Rough figures, taken from calculations and perturbed at random

Compound  Space group  Case  Method  Remark  Result
wurtzite GaN  -  defect pair of a Ga-site vacancy and interstitial H  approximate HSE06 hybrid DFT  -  E_bind for neutral pair from neutral constituents (positive if bound) 5.39 eV
wurtzite AlN  -  interstitial Ru (Ru_i) diffusion, 2+ charge state  approximate r2SCAN meta-GGA  -  energy barrier for migration within the (0 0 1) plane 3.39 eV
BAs  F-43m  Ge migration by the interstitial mechanism, zinc-blende, charge +2  approximate r2SCAN meta-GGA  In r2SCAN a form with the displaced host atom further from the guest, or the host further rearranged, lies up to 0.7 eV below the lowest compact form  3D migration energy barrier E_m 1.98 eV
m-ZrO2  -  defect pair of substitutional C on the O site and an O-site vacancy  approximate HSE06 hybrid DFT  -  E_bind for C_O^{2-} + V_O^{0} ⇌ (C_O–V_O)^{2-} (positive if bound) -0.11 eV
h-BN  P63/mmc  B on N's site next to Be on B's site  approximate HSE06 hybrid DFT  B_N–Be_B(+3) may not be converged; B_N–Be_B(+1) may not be converged  (3+/1+) thermodynamic transition level above the valence band edge 1.3 eV
rock-salt MgO  -  interstitial Ag (Ag_i) diffusion, 1+ charge state  approximate r2SCAN meta-GGA  -  3D migration energy barrier E_m 0.27 eV
diamond cubic Si  -  defect pair of Ga at a substitutional site and interstitial H  approximate HSE06 hybrid DFT  -  E_bind for neutral pair from neutral constituents (positive if bound) 2.17 eV
m-HfO2  -  defect pair of interstitial H and interstitial O  approximate HSE06 hybrid DFT  -  (1−/3−) thermodynamic transition level above the valence band edge 4.75 eV
fcc Cu  -  diffusion of Cu-site Ag via Cu vacancies  approximate r2SCAN meta-GGA  -  3D migration energy barrier E_m 1.05 eV
2H-MoS2  -  defect pair of substitutional P on the S site and substitutional Ta on the Mo site  approximate HSE06 hybrid DFT  -  E_bind for neutral pair from neutral constituents (positive if bound) 0 eV
zinc-blende SiC  -  defect pair of substitutional Al on the Si site and interstitial H  approximate HSE06 hybrid DFT  Al_Si(0) may not be converged  E_bind for neutral pair from neutral constituents (positive if bound) 3.15 eV
InGaZnO4  P2/m  Hf on In's site next to a vacancy of Ga, an ordered alloy  approximate HSE06 hybrid DFT  Hf_In–v_Ga can rearrange into a lower defect; v_Ga(-2) can rearrange into a lower defect; v_Ga can rearrange into a lower defect  E_bind for Hf_In^{1+} + V_Ga^{2-} ⇌ (Hf_In–V_Ga)^{1-} (positive if bound) 1.09 eV
rhombohedral YOF  -  interstitial H (H_i) diffusion, 1- charge state  approximate r2SCAN meta-GGA  -  3D migration energy barrier E_m 1.21 eV
diamond (C)  -  defect pair of Be at a substitutional site and O at a substitutional site  approximate HSE06 hybrid DFT  -  E_bind for Be_C^{1-} + O_C^{1+} ⇌ (Be_C–O_C)^{0} (positive if bound) 5.69 eV
zircon-type HfSiO4  -  defect pair of substitutional N on the O site and substitutional N on the O site  approximate HSE06 hybrid DFT  -  (2+/1+) thermodynamic transition level above the valence band edge 2.32 eV
zinc-blende Si0.5Ge0.5  -  germanium divacancy, long-range-ordered alloy  approximate HSE06 hybrid DFT  v_Ge–v_Ge(0) can rearrange into a lower defect; v_Ge–v_Ge(-1) can rearrange into a lower defect  (0/1−) thermodynamic transition level above the valence band edge 0.4 eV
α-quartz SiO2  No. 154  defect pair of substitutional Hf on the Si site and interstitial Li  approximate HSE06 hybrid DFT  -  E_bind for Hf_Si^{0} + Li_i^{1+} ⇌ (Hf_Si–Li_i)^{1+} (positive if bound) 0.18 eV
ordered Hf0.5Zr0.5O2  No. 7  defect pair of substitutional Al on the Zr site and substitutional N on the O site, long-range-ordered alloy  approximate HSE06 hybrid DFT  the host may rearrange around Al_Zr–N_O(+4); the host may rearrange around Al_Zr(+1); the host may rearrange around N_O(+7); N_O(+7) may not be converged  E_bind for Fermi level at the host's own trapped hole's level (positive if bound) 1.79 eV
2H-WS2  -  defect pair of substitutional Cl on the S site and substitutional Cl on the S site  approximate HSE06 hybrid DFT  -  (0/1−) thermodynamic transition level above the valence band edge 1.82 eV
hexagonal La2O3  P-3m1  Ge on La's site next to Ge on La's site  approximate HSE06 hybrid DFT  -  E_bind for Ge_La^{1-} + Ge_La^{1+} ⇌ (Ge_La–Ge_La)^{0} (positive if bound) 1.28 eV
cubic Y2O3  -  defect pair of substitutional Al on the Y site and substitutional Al on the Y site  approximate HSE06 hybrid DFT  -  E_bind for Fermi level at the conduction band minimum (positive if bound) 0.53 eV
zircon-type ZrSiO4  -  interstitial Fe (Fe_i) diffusion, 3+ charge state, unpaired electrons: 5  approximate HSE06 hybrid DFT  -  E_m along [0 0 1] 0.36 eV
cubic Sc2O3  Ia-3  N on O's site next to interstitial H  approximate HSE06 hybrid DFT  -  E_bind for neutral pair from neutral constituents (positive if bound) 5.07 eV
zinc-blende GaAs  No. 216  Ga antisite on the As site  approximate HSE06 hybrid DFT  -  (0/1−) thermodynamic transition level above the valence band edge 0.18 eV